Calculated results with some random noise added

crystal & space group & system & functional & remark & result \\
\hline
2H-WSe2 & P63/mmc & Re at a site normally held by W in the first coordination shell of one Cl atom in place of a host Se atom & approximate HSE06 & at or just beyond a band edge in HSE06 & 0/-1 level relative to the VBM 1.35 eV \\
polar orthorhombic HfO2 & - & empty O lattice site immediately neighbouring substitutional Sr on the Hf site & approximate HSE06 & the host may rearrange around Sr_Hf–v_O(+2) & +2/0 thermodynamic level (from VBM) 0.64 eV \\